Properties predicted by machine learning for known or invented materials:

Crystal  Symmetry  Functional  Result
amorphous Si-La-Y-O-N (cation ratio Si:La:Y = 50:33:17, N/(N+O) = 0.29)  -  an ML model of a learned potential  ρ_mass 4.60 g/cm^3
monoclinic Ho8Na6O18  No. 14  ML-r²SCAN  effective hole mass 6.6 mₑ
tetragonal Au5BiSn  No. 123  ML-r²SCAN  estimated bandgap energy 0.00 eV
rhombohedral AlLa2Pd6(10-14) surface  No. 166  ML-RPBE  N adsorption energy (RPBE) 0.27 eV